A fitted model's guesses for real and hypothetical materials

With ML-HSE06 + spin-orbit coupling, we obtain for the Ga0.75Al0.25Sb–AlSb0.5625As0.4375 heterointerface on Hg0.5Mg0.5Se(001) (remark: this method failed a lab check) a CBO (AlAs0.4375Sb0.5625 relative to Al0.25Ga0.75Sb) of -0.1 eV.